Estimates for ideal, clean interfaces

| Crystal | Functional | Remark | W_sep [J/m²] |
|---|---|---|---|
| α-Pa(110)/hcp Lu(0001) stack | surrogate r²SCAN+rVV10 | - | 3.04 |
| hexagonal Ta2AlC(0001)/trigonal SnSe2(0001) stack | surrogate r²SCAN+rVV10 | this method failed a lab check: work of separation | 3.64 |
| C15 YPt2(111)/hexagonal NbSi2(0001) stack | surrogate r²SCAN+rVV10 | - | 3.85 |
| P42/mnm CrO2(101) on Pnma SrCaGe(100) | surrogate r²SCAN+rVV10 | this method failed a lab check: work of separation | 2.67 |
| tetragonal Zr2Si(101)/fcc Pt(111) stack | surrogate r²SCAN+rVV10 | - | 5.24 |
| Sn(100) on MgWO4(−111) (wolframite structure) | surrogate r²SCAN+rVV10 | this method failed a lab check: a work of adhesion's change between two substrates | 0.37 |
| orthorhombic CuTe(001)/perovskite YScO3(100) stack | surrogate r²SCAN+rVV10 | this method failed a lab check: work of separation | 0.39 |
| P63/mmc MnAs(10-10) on F-43m BAs(110) | surrogate r²SCAN+rVV10 | this method failed a lab check: work of separation | 1.21 |
| hexagonal Cr2AlC(0001)/orthorhombic RbO(001) stack | surrogate r²SCAN+rVV10 | this method failed a lab check: work of separation | 0.63 |
| C2/c Ta6S(10-1) on Fd-3m Ca2Nb2O7(110) | surrogate r²SCAN+rVV10 | this method failed a lab check: work of separation | 1.42 |
| Pnma IrGe(101) on I4/mmm Sr4As2O(001) | surrogate r²SCAN+rVV10 | this method failed a lab check: work of separation | 1.24 |
| P63/mmc Zr3Al3C5(0001) on P63/mmc Re(10-11) | surrogate r²SCAN+rVV10 | - | 3.61 |